Machine-learning estimates for materials that may not exist:

When Mo2ZrO6 (P42/mnm) is calculated with ML-r²SCAN+U, the estimated bandgap is 0.75 eV.

We ran ML-r²SCAN with hybrid band edges on the a-Hf0.9B0.1O1.95/4H-SiC insulator-semiconductor interface (remark: a learned potential made the glass; this method failed a lab check) and found that its conduction-edge offset (barrier for electrons) is 1.00 eV.

We ran ML-r²SCAN+rVV10 with HSE06 band edges on NaTaO3 (120) (orthorhombic perovskite structure) covered by RuAl (110) and found that its Schottky barrier to the conduction band is 0.32 eV.

When Dy3PtCo2 (Cmmm, #65) is calculated with ML-r²SCAN (remark: 4f levels left out), the estimated bandgap is 0.00 eV.

We ran ML-r²SCAN on the silver orthoarsenate(001) surface (P4122, #91) and found that its ionization potential (IP) is 5.75 eV.

When K2SnInBiAs (Pmc21, #26) is calculated with ML-r²SCAN+rVV10, the estimated bandgap is 0.00 eV.

When the Zr2MnAl4NiPd(110) surface (I4mm, #107) is calculated with ML-RPBE, the N adsorption energy (RPBE) is -1.62 eV.

We ran ML-r²SCAN on Ta3Mo2B6 (Cmmm, #65) and found that its E_form is -0.71 eV per atom.

We ran ML-r²SCAN on the GaP (110)–Re interface and found that its interfacial energy is 1.33 J/m^2.

When Al on Zn's site in ZnSnO3 (R-3) is calculated with ML-HSE (remark: further charges may be stable), the charge-state transition level (+/0) referenced to the VBM is 3.38 eV.

When Zr in Ti at 600 K is calculated with ML-r²SCAN, the segregation free energy at grain boundaries (ΔF_seg) is -0.16 eV.

When P-3m1 HfTe2(0001) on F-43m LiAlSi(110) is calculated with ML-r²SCAN+rVV10 with HSE06 band edges (remark: this method failed a lab check), the Schottky barrier to the conduction band is 0.39 eV.